Surrogate-model predictions

At the ML-estimated HSE06 level, F on N's site next to Y on Ga's site in wurtzite GaN [P63mc] shows a binding energy E$_{b}$ (neutral pair from neutral constituents, positive = bound) of 0.8 eV.
According to ML-r2SCAN, Sn migration by the vacancy mechanism in SiC [F-43m] (3C, on C's site, paired with a vacancy of C, charge 0) has a migration barrier of 5.38 eV.
At the estimated HSE06 level, Sc replacing Si paired with Ge replacing Si in α-quartz SiO$_{2}$ shows a binding energy E$_{b}$ (Fermi level at the conduction band minimum, positive = bound) of -0.61 eV.
At the ML-estimated HSE06 level, Ni at an interstitial site paired with Cl replacing O in wurtzite ZnO (remark: shallow levels aren't counted) shows a (+1/+2) level relative to the valence band maximum of 1.7 eV.
According to ML-estimated HSE06, N at an interstitial site paired with Ti replacing Hf in HfZrO$_{4}$ [Pc, #7] (ordered alloy) (remark: shallow levels aren't counted) has a (-2/-1) level's depth below the conduction band minimum of 1.63 eV.
According to ML-estimated HSE06, H at an interstitial site paired with Ag replacing Mg in B1 MgO (remark: shallow levels aren't counted) has a (+1/+2) level relative to the valence band maximum of 0.16 eV.
At the ML-HSE06 level, Nb replacing Ga paired with In replacing Ga in cubic GaAs shows a binding energy E$_{b}$ (In$_{\mathrm{Ga}}^{0}$ + Nb$_{\mathrm{Ga}}^{+2}$ → (In$_{\mathrm{Ga}}$-Nb$_{\mathrm{Ga}}$)$^{+2}$, positive = bound) of 0 eV.
At the surrogate HSE06 level, Fe at an interstitial site paired with Co at an interstitial site in diamond cubic Si [Fd$\bar{3}$m, #227] shows a binding energy E$_{b}$ (Fermi level in the middle of the gap, positive = bound) of 0.12 eV.
At the ML-HSE06 level, W replacing Hf paired with S replacing O in ferroelectric orthorhombic HfO$_{2}$ (remark: shallow levels aren't counted) shows a (-2/-1) level relative to the valence band maximum of 4.97 eV.
According to estimated HSE06, C at an interstitial site paired with Ca replacing Al in zinc blende AlAs [F$\bar{4}$3m, #216] has a binding energy E$_{b}$ (Ca$_{\mathrm{Al}}^{-1}$ + C$_{\mathrm{i}}^{+1}$ → (Ca$_{\mathrm{Al}}$-C$_{\mathrm{i}}$)$^{0}$, positive = bound) of 0.93 eV.
At the ML-predicted HSE06 level, Na on Ce's site next to a vacancy of Ce in ceria (CeO2) [Fm-3m] shows a binding energy E$_{b}$ (Na$_{\mathrm{Ce}}^{-3}$ + V$_{\mathrm{Ce}}^{-1}$ → (Na$_{\mathrm{Ce}}$-V$_{\mathrm{Ce}}$)$^{-4}$, positive = bound) of 0.51 eV.
According to ML-predicted HSE06, S on O's site next to a vacancy of O in bixbyite In2O3 [Ia-3] has a binding energy E$_{b}$ (neutral pair from neutral constituents, positive = bound) of 0.46 eV.
At the ML-HSE06 level, interstitial I diffusion in hexagonal BN (charge state -1) shows a migration barrier of 0.31 eV.
According to surrogate HSE06, Zn replacing Sn paired with As replacing O in rutile SnO$_{2}$ [P4$_{2}$/mnm, #136] (remark: shallow levels aren't counted) has a (+3/+5) level relative to the valence band maximum of 0.75 eV.
At the estimated HSE06 level, P replacing Si paired with Mg replacing Si in ZrSiO$_{4}$ [I4$_{1}$/amd, #141] (remark: shallow levels aren't counted) shows a (+1/+2) level relative to the valence band maximum of 0.41 eV.
At the ML-predicted HSE06 level, interstitial Ga paired with Sn replacing Ga in beta-Ga$_{2}$O$_{3}$ [C2/m, #12] (remark: shallow levels aren't counted) shows a (0/+2) level relative to the valence band maximum of 4.18 eV.